Calculated results with some random noise added

{"compound": "diamond cubic Si", "space_group": "Fd-3m", "system": "interstitial H next to interstitial O", "method": "approximate HSE06", "binding energy E_b (positive = bound) for H_{i}^{+1} + O_{i}^{0} ⇌ (H_{i}–O_{i})^{+1} [eV]": -0.07}
{"compound": "4H-SiC", "space_group": "#186", "system": "pair made of Si-site vanadium and an interstitial H atom", "method": "approximate HSE06", "binding energy E_b (positive = bound) for vanadium_{Si}^{0} + H_{i}^{+1} ⇌ (vanadium_{Si}–H_{i})^{+1} [eV]": 0.86}
{"compound": "ordered Hf0.5Zr0.5O2", "space_group": "#7", "system": "Mg–vacancy complex (Mg_{Hf}–V_{O}), long-range-ordered alloy", "method": "approximate HSE06", "binding energy E_b (positive = bound) for Mg_{Hf}^{-2} + V_{O}^{-2} ⇌ (Mg_{Hf}–V_{O})^{-4} [eV]": -0.48}
{"compound": "wurtzite AlN", "space_group": "P63mc", "system": "Hf on Al's site next to Zn on Al's site", "method": "approximate HSE06", "binding energy E_b (positive = bound) for Hf_{Al}^{+1} + Zn_{Al}^{0} ⇌ (Hf_{Al}–Zn_{Al})^{+1} [eV]": 0.31}
{"compound": "bixbyite In2O3", "space_group": "#206", "system": "Hf–F complex (Hf_{In}–F_{i})", "method": "approximate HSE06", "remark": "Hf_In–F_i can rearrange into a lower defect; F_i can rearrange into a lower defect", "binding energy E_b (positive = bound) for Hf_{In}^{+1} + F_{i}^{0} ⇌ (Hf_{In}–F_{i})^{+1} [eV]": 0.36}
{"compound": "sapphire (Al2O3)", "system": "Ca–F complex (Ca_{Al}–F_{O})", "method": "approximate HSE06", "(0/-2) transition level above the valence band [eV]": 7.81}
{"compound": "beta-Ga2O3", "space_group": "C2/m", "system": "C on O's site next to Sn on Ga's site", "method": "approximate HSE06", "binding energy E_b (positive = bound) for C_{O}^{0} + Sn_{Ga}^{+1} ⇌ (C_{O}–Sn_{Ga})^{+1} [eV]": 0.07}
{"compound": "rock-salt MgO", "system": "B–Sc complex (B_{Mg}–Sc_{Mg})", "method": "approximate HSE06", "binding energy E_b (positive = bound) for B_{Mg}^{-1} + Sc_{Mg}^{+1} ⇌ (B_{Mg}–Sc_{Mg})^{0} [eV]": 0.93}
{"compound": "SnO2", "space_group": "P42/mnm", "system": "Cl migration by the vacancy mechanism, rutile, on O's site, paired with a vacancy of O, charge +3", "method": "approximate HSE06", "3D migration barrier [eV]": 1.06}
{"compound": "monoclinic HfO2", "system": "Mg–Si complex (Mg_{Hf}–Si_{Hf})", "method": "approximate HSE06", "remark": "some electrons of Mg_Hf–Si_Hf(-3) may be the host's own", "(-2/-3) triple acceptor level below the conduction band [eV]": 0.28}
{"compound": "rhombohedral LaAlO3", "space_group": "R-3c", "system": "Sr on La's site next to interstitial H", "method": "approximate HSE06", "binding energy E_b (positive = bound) for Sr_{La}^{0} + H_{i}^{+1} ⇌ (Sr_{La}–H_{i})^{+1} [eV]": 0.44}
{"compound": "zinc-blende CdTe", "system": "S_{i} migration, q=0", "method": "approximate r²SCAN", "remark": "The final single points moved r2SCAN's barrier by +0.14 eV, so it depends on the k-points, or on which electronic state a run finds", "3D migration barrier [eV]": 0.37}